Surrogate-model predictions

1. germanium, one Ti atom in place of a host Ge atom with the V_Ge defect as its nearest neighbour: ML-predicted HSE06 pair binding energy at total charge -1 0.92 eV
2. AlAs (F-43m), Zn migration by the interstitial mechanism, zinc-blende, charge +2: ML-r2SCAN long-range migration barrier 0.53 eV